Properties predicted by machine learning for possibly hypothetical materials (not first-principles results)

Compound, Theory, Remark, Valence band offset ΔE_v (positive if lower in the second layer) [eV]
In0.5Al0.1875Ga0.3125Sb/aluminum antimonide heterojunction on Al0.6875Ga0.3125As(001), ML-HSE06 with spin–orbit coupling, this method failed a lab check, 0.55